Estimates, from a fitted model

For each compound: ML-estimated bulk modulus B [gigapascals]; ML-estimated Debye temperature Θ_D [K]; ML-estimated linear thermal expansion coefficient [ppm/°C]; ML-estimated total thermal conductivity [W/(m K)]; ML-estimated formation enthalpy [eV per atom]
FeBiS: 70 280 14.4 3.2 -0.27
CeMnAsO$_{0.9}$F$_{0.1}$: 74 280 13.7 3.8 -2.11
Al$_{0.44}$Gd$_{0.56}$O$_2$H: 120 510 10.4 2.5 -2.74
CoCrNAl: 190 600 9.3 15 -0.57
Ni13N2: 210 410 12.4 30 0.01
Sm$_{1.99}$Bi$_{0.01}$Ir$_2$O$_7$: 200 400 7.1 3.6 -2.30
Al1.002Fe0.0028Cr0.0002HO2: 150 990 8.8 11 -2.60